ML-r²SCAN predicts that melt-quenched amorphous Si0.67Mg0.33OxNy (N/(N+O) = 0.5) (remark: a learned potential made the glass) has a static dielectric constant of 8.4.

ML-r²SCAN+rVV10 predicts that melt-quenched amorphous Ge30Sb21Se25Te24 (remark: a learned potential made the glass) has a density of 5.37 g/cm³.

ML-r²SCAN+rVV10 with HSE06 band edges gives an orthorhombic V3B4(001)/cubic indium phosphide (110) Schottky contact (remark: this method failed a lab check) an electron barrier of 0.45 eV.

ML-r²SCAN gives CsInF3 (space group Fm-3m) a mean electron effective mass of 0.62 m_e.

ML-r²SCAN+rVV10 predicts that I41/a BaWO4(112) on P42/nmc ZrO2(101) (remark: this method failed a lab check) has a work of separation of 1.18 J/m².

ML-r²SCAN+rVV10 gives melt-quenched amorphous Ga0.69Zn0.31O1.345 (remark: a learned potential made the glass) a density of 5.26 g/cm³.

ML-r²SCAN+rVV10 predicts that Cs4Ru(CN)6 (space group C2/m) has a mean electron effective mass of 4.7 m_e.

ML-r²SCAN gives melt-quenched amorphous Si0.79Y0.21OxNy (N/(N+O) = 0.33) (remark: a learned potential made the glass) an estimated gap with tail states of 3.62 eV.

ML-r²SCAN+U gives CuMnO2F2 (space group Cmmm) a formation energy of -1.80 eV/atom.

ML-DD-r²SCANH with spin-orbit coupling predicts that In3BiSe6 (space group P-1) has an estimated band gap of 1.52 eV.

ML-r²SCAN predicts that TlSr2RhNb2O9 (space group P-3m1) has a shear modulus of 97 GPa.

ML-r²SCAN+rVV10 gives monolayer α-In2Se3 (octahedral In down) on Ir(111) a unrelaxed work of separation of 1.65 J/m².

ML-HSE06 predicts that the (001) surface of In4H14F2N2O10P2U2 (space group P-1) (from the bulk band edges) has an ionization energy of 5.65 eV.

ML-r²SCAN with HSE06's shift predicts that melt-quenched amorphous Se83Si3Sn7Te7 (remark: a learned potential made the glass; this method failed a lab check) has an estimated Tauc gap of 1.23 eV.

ML-r²SCAN predicts that Al and Ge on each other's sites in Ge3Al4 (space group Ia-3d) (charge: 0) has an energy to exchange two nearby atoms of 1.23 eV.

ML-r²SCAN predicts that Ti2Mo4Si5 (space group Ibam) has a shear modulus of 127 GPa.